Estimates from a network trained on simulations for possibly hypothetical materials (not first-principles results)

With an ML model of a learned potential, we obtain for amorphous Sr58S25Sc17 oxide a ρ of 4.06 g/cm^3.

With ML-r2SCAN meta-GGA, we obtain for the (10-13) surface of Y2TiZnB5 in P-6m2 a surface energy of 1.88 J/m².

With ML-r2SCAN meta-GGA, we obtain for K2LiSb3O9 in P2/m, No. 10 (temp. 300 K) an isotopically pure lattice thermal conductivity of 2.27 W/m·K.

Calculations on CoInS3 in P21/m with ML-HSE06 hybrid DFT yield a predicted energy gap of 1.35 eV.

With ML-r²SCAN+rVV10 with HSE06 band edges, we obtain for single-layer MoTe2/Bi(0001) (remark: this method failed a lab check) a Schottky barrier Φn of 0.30 eV.

Calculations on monolayer PtSe2 on VN(100) with ML-r²SCAN+rVV10 yield a Wad (unrelaxed) of 0.81 J/m².

With ML-r2SCAN meta-GGA, we obtain for V3Cr3Si2 in C2, No. 5 an enthalpy of formation of -0.35 eV atom⁻¹.

With ML-G0W0 with spin-orbit coupling, we obtain for hafnium(II) chloride in P6_3/mmc, No. 194 a predicted energy gap of 1.52 eV.